ML-r²SCAN+rVV10 gives amorphous Al63P24Si13 oxide (remark: a learned potential made the glass) a Young modulus of 97 GPa. ML-r²SCAN+rVV10 gives non-crystalline As0.17Sb0.16Se0.67 (remark: a learned potential made the glass) a Young modulus of 16 GPa. ML-r2SCAN predicts that a-Fe0.48Co0.24Si0.02P0.26 (remark: a learned potential made the glass; the modulus is about 15% above a fully relaxed glass's) has a Young modulus of 160 GPa. ML-r²SCAN+rVV10 predicts that non-crystalline Zr0.68La0.22Ta0.1O1.94 (remark: a learned potential made the glass) has a Young modulus of 119 GPa. ML-r²SCAN+rVV10 predicts that non-crystalline Hf0.85Sc0.12Si0.03O1.94 (remark: a learned potential made the glass) has a Young modulus of 148 GPa. ML-r²SCAN+rVV10 gives non-crystalline silicon strontium oxynitride (Sr/(Si+Sr) = 0.17, N/(N+O) = 0.1) (remark: a learned potential made the glass) a Young modulus of 74 GPa. ML-r²SCAN+rVV10 predicts that amorphous Ga63Cu20Zn17 oxide (remark: a learned potential made the glass) has a Young modulus of 101 GPa. ML-r²SCAN+rVV10 predicts that amorphous B54Sb46 oxynitride with 13% N (remark: a learned potential made the glass) has a Young modulus of 49 GPa.